| compound | symmetry | system | functional | remark | result |
|---|---|---|---|---|---|
| NiBi₂O₄ | #108 | - | ML-DFT (r2SCAN) | - | shear modulus 31 GPa |
| BiSbS3 | Pnma | (001) surface, from the bulk band edges | ML-hybrid DFT (HSE06) | - | ionization energy 6.1 eV |
| face-centered cubic palladium | - | dilute Pt impurity | ML-DFT (r2SCAN) | - | heat of solution from its element -0.1 eV |
| monolayer GeSe on Pt3Sn(111) | - | - | ML-r2SCAN+rVV10 with HSE06 band edges | this method failed a lab check | electron barrier 1.1 eV |
| 39.9Al₂O₃-60.1TeO₂ glass (mol%) | - | - | ML-r2SCAN+rVV10 | a learned potential made the glass | Young's modulus 78 GPa |
| Tl3RhF7 | P1 | - | ML-r2SCAN+rVV10 | - | shear modulus 11 GPa |
| NiB3TeMoAs6 | P21/c | - | ML-hybrid DFT (HSE06) | - | predicted band gap 0.2 eV |
| I4/mcm W2B(211) on R-3m RbYS2(11-20) | - | - | ML-r2SCAN+rVV10 | this method failed a lab check | work of separation 1.4 J/m² |